ML estimates for real and hypothetical materials (not simulated directly)

Compound & Space group & Theory & Predicted electronic band gap [eV] \\
\hline
IrPt13RhW2 & P-4 & ML-DFT (r2SCAN) & 0.00 \\